Surrogate-model predictions for possibly hypothetical materials (not first-principles results):

ML-r2SCAN+rVV10 gives monolayer HfSe2 on Tl(10-10) an unrelaxed work of separation W_sep of 0.48 J m⁻².
ML-r2SCAN+rVV10 gives the Sn (100)/single-layer BiOCl junction an unrelaxed work of separation W_sep of 0.27 J m⁻².
ML-r2SCAN+rVV10 gives the TaSe2/single-layer GaTe junction an unrelaxed work of separation W_sep of 0.26 J m⁻².
ML-r2SCAN+rVV10 gives the TaS2/single-layer SnSe junction an unrelaxed work of separation W_sep of 0.45 J m⁻².
ML-r2SCAN+rVV10 predicts that the Sc (0001)/single-layer WSe2 junction has an unrelaxed work of separation W_sep of 1.82 J m⁻².
ML-r2SCAN+rVV10 predicts that the NbC (100)/single-layer MoSe2 junction has an unrelaxed work of separation W_sep of 0.67 J m⁻².
ML-r2SCAN+rVV10 gives the Ta2Se/single-layer HfS2 junction an unrelaxed work of separation W_sep of 0.38 J m⁻².
ML-r2SCAN+rVV10 gives monolayer SnSe on Re(0001) an unrelaxed work of separation W_sep of 2.65 J m⁻².
ML-r2SCAN+rVV10 gives monolayer BiOCl on Ru(10-10) an unrelaxed work of separation W_sep of 0.71 J m⁻².
ML-r2SCAN+rVV10 predicts that the Bi (0001)/single-layer SnS junction has an unrelaxed work of separation W_sep of 0.38 J m⁻².
ML-r2SCAN+rVV10 predicts that the Bi (0001)/single-layer Bi2Se3 junction has an unrelaxed work of separation W_sep of 0.34 J m⁻².
ML-r2SCAN+rVV10 gives the Cd (0001)/single-layer SnS junction an unrelaxed work of separation W_sep of 0.52 J m⁻².